Task: estimate the ML-r²SCAN with HSE06 band edges result for a La₃In/ZnO(0001) Schottky contact (remark: this method failed a lab check).
Answer: ΦBn -0.26 eV

Q: What does ML-r²SCAN with HSE06 band edges give for a Hf₂Si/InAs(110) Schottky contact (remark: this method failed a lab check)?
A: The ΦBn is -0.47 eV.

Q: What does ML-r²SCAN with HSE06 band edges give for AuIn2 on Si(110) (remark: this method failed a lab check)?
A: The ΦBn is 0.70 eV.

Task: estimate the ML-r²SCAN with HSE06 band edges result for Ta2Co on O-terminated diamond(110) (remark: this method failed a lab check).
Answer: ΦBn 3.08 eV

Task: estimate the ML-r²SCAN with HSE06 band edges result for Hf3Ge2 on diamond(001) (remark: this method failed a lab check).
Answer: ΦBn 3.92 eV

Task: estimate the ML-r²SCAN with HSE06 band edges result for an YSe/InGaAs₂(001) Schottky contact (remark: this method failed a lab check).
Answer: ΦBn -0.10 eV

Q: What does ML-r²SCAN with HSE06 band edges give for a V₃Sb/Si(100) Schottky contact (remark: this method failed a lab check)?
A: The ΦBn is 0.45 eV.

Task: estimate the ML-r²SCAN with HSE06 band edges result for Ti2Cu3 on β-Ga2O3(100) (remark: this method failed a lab check).
Answer: ΦBn 0.13 eV

Q: What does ML-r²SCAN with HSE06 band edges give for a HfGe/GaN(0001) Schottky contact (remark: this method failed a lab check)?
A: The ΦBn is 0.66 eV.

Q: What does ML-r²SCAN with HSE06 band edges give for Mg2Cu on CdZnTe2(001) (remark: this method failed a lab check)?
A: The ΦBn is 0.32 eV.

Q: What does ML-r²SCAN with HSE06 band edges give for ZrAg on Cd2SeTe(110) (remark: this method failed a lab check)?
A: The ΦBn is -0.28 eV.

Q: What does ML-r²SCAN with HSE06 band edges give for a CaAg/Si(111) Schottky contact, with Cl segregated at the interface (remark: this method failed a lab check)?
A: The ΦBn is 0.54 eV.

Q: What does ML-r²SCAN with HSE06 band edges give for a FeZn₁₃/ZnO(0001) Schottky contact (remark: this method failed a lab check)?
A: The ΦBn is 0.02 eV.

Task: estimate the ML-r²SCAN with HSE06 band edges result for a CoIn₃/GaN(0001̄) Schottky contact (remark: this method failed a lab check).
Answer: ΦBn 1.66 eV

Q: What does ML-r²SCAN with HSE06 band edges give for Ru on diamond(111) (remark: this method failed a lab check)?
A: The ΦBn is 4.38 eV.

Task: estimate the ML-r²SCAN with HSE06 band edges result for Sc3CoC4 on GaAs(110) (remark: this method failed a lab check).
Answer: ΦBn 0.45 eV

Task: estimate the ML-r²SCAN with HSE06 band edges result for a TaB/Si(100) Schottky contact (remark: this method failed a lab check).
Answer: ΦBn 0.48 eV

Q: What does ML-r²SCAN with HSE06 band edges give for a Zr₂Cu/CdS(0001̄) Schottky contact (remark: this method failed a lab check)?
A: The ΦBn is 0.16 eV.

Q: What does ML-r²SCAN with HSE06 band edges give for Ni2In on CdZnTe2(110) (remark: this method failed a lab check)?
A: The ΦBn is 0.61 eV.

Task: estimate the ML-r²SCAN with HSE06 band edges result for ScIr2 on SiGe(001) (remark: this method failed a lab check).
Answer: ΦBn 0.56 eV

Task: estimate the ML-r²SCAN with HSE06 band edges result for a SrSi/H-terminated diamond(111) Schottky contact (remark: this method failed a lab check).
Answer: ΦBn 3.05 eV

Task: estimate the ML-r²SCAN with HSE06 band edges result for a Bi/GaN(101̄0) Schottky contact (remark: this method failed a lab check).
Answer: ΦBn 1.11 eV

Q: What does ML-r²SCAN with HSE06 band edges give for an ErSi/InAs(110) Schottky contact (remark: this method failed a lab check; 4f levels left out)?
A: The ΦBn is -0.54 eV.

Task: estimate the ML-r²SCAN with HSE06 band edges result for an Ag₃In/AlN(0001̄) Schottky contact (remark: this method failed a lab check).
Answer: ΦBn 3.88 eV

Task: estimate the ML-r²SCAN with HSE06 band edges result for a Nb₅Si₃/Cd₂SeTe(001) Schottky contact (remark: this method failed a lab check).
Answer: ΦBn 0.03 eV

Q: What does ML-r²SCAN with HSE06 band edges give for a Ni₂Ge/Si(110) Schottky contact, with Te segregated at the interface (remark: this method failed a lab check)?
A: The ΦBn is 0.24 eV.

Q: What does ML-r²SCAN with HSE06 band edges give for a Hf₅Si₃/InGaP₂(110) Schottky contact (remark: this method failed a lab check)?
A: The ΦBn is 0.77 eV.

Task: estimate the ML-r²SCAN with HSE06 band edges result for a NbSn₂/InGaAs₂(110) Schottky contact (remark: this method failed a lab check).
Answer: ΦBn 0.02 eV

Task: estimate the ML-r²SCAN with HSE06 band edges result for YPd3 on AlGaN2(10-10) (remark: this method failed a lab check).
Answer: ΦBn 1.99 eV

Q: What does ML-r²SCAN with HSE06 band edges give for an YGe/6H-SiC(0001) Schottky contact (remark: this method failed a lab check)?
A: The ΦBn is 0.92 eV.

Task: estimate the ML-r²SCAN with HSE06 band edges result for a ScNi/Si(111) Schottky contact (remark: this method failed a lab check).
Answer: ΦBn 0.23 eV

Q: What does ML-r²SCAN with HSE06 band edges give for a La₅Si₃/ZnO(0001) Schottky contact (remark: this method failed a lab check)?
A: The ΦBn is -0.50 eV.